Properties predicted by machine learning for known or invented materials (not calculations).

[ML-r2SCAN, without spin-orbit coupling, over all directions] MgGa2SnN4 (I-42m): effective mass of electrons = 0.18 m0
[ML-DFT (r2SCAN)] monoclinic TaAl2O4F3 (P2/c): effective mass of electrons = 4 m0
[ML-DFT (r2SCAN)] monoclinic SrGe3Se4 (Pm): effective mass of electrons = 0.3 m0
[ML-DFT (r2SCAN)] monoclinic BaCa7Zr4Pb4O24 (C2/m): effective mass of electrons = 0.6 m0
[ML-r2SCAN+rVV10] cubic TiSi7C8 (F-43m): effective mass of electrons = 0.4 m0
[ML-DFT (r2SCAN)] trigonal HfZrSb2F14 (P3_121): effective mass of electrons = 5 m0
[ML-r2SCAN+rVV10] monoclinic Ga2Si2Hg2Te7 (P2): effective mass of electrons = 0.3 m0
[ML-DFT (r2SCAN)] cubic Fr2MgCo(CN)6 (Fm-3m): effective mass of electrons = 10 m0
[ML-r2SCAN+U+rVV10] Al4VBr6F (Cm): effective mass of electrons = 1.3 m0
[ML-r2SCAN+U] NaMn7Ni8O23 (R3c): effective mass of electrons = 2.5 m0
[ML-r2SCAN+rVV10] rhombohedral MgAlSbTe (R3m): effective mass of electrons = 0.3 m0
[ML-r2SCAN+rVV10] Ga5Cu2Te8PS4 (P-42m): effective mass of electrons = 0.4 m0
[ML-r2SCAN+rVV10] ZnF2·4H2O (Pca21): effective mass of electrons = 0.5 m0
[ML-r2SCAN+rVV10] triclinic C14H28CuN2O12S2 (P-1): effective mass of electrons = 23 m0
[ML-r2SCAN+rVV10] monoclinic BaAl2Te4 (P2/m): effective mass of electrons = 0.4 m0
[ML-r2SCAN+rVV10] tetragonal BiZnAlSe4 (P4/nnc): effective mass of electrons = 0.4 m0
[ML-DFT (r2SCAN)] cubic Na2BiIO6 (Fm-3m): effective mass of electrons = 0.4 m0
[ML-DFT (r2SCAN)] orthorhombic AlF2 (Immm): effective mass of electrons = 0.8 m0
[ML-r2SCAN+U] monoclinic NiMo2O7 (Pc): effective mass of electrons = 3 m0
[ML-r2SCAN+rVV10] orthorhombic AsF3 (Imm2): effective mass of electrons = 1.5 m0
[ML-DFT (r2SCAN)] trigonal YBTeO6 (P-31c): effective mass of electrons = 0.8 m0
[ML-DFT (r2SCAN)] NaY(CN2)2 (Pbcn): effective mass of electrons = 1.6 m0
[ML-r2SCAN+U] triclinic Ag7SnF12 (P-1): effective mass of electrons = 6 m0
[ML-r2SCAN+rVV10] monoclinic KSrVS4 (P2_1/m): effective mass of electrons = 2.1 m0